Q: What does ML-r2SCAN+U and HSE06 give for Hg2VO5 (C2/c)?
A: The electronic permittivity is 4.66.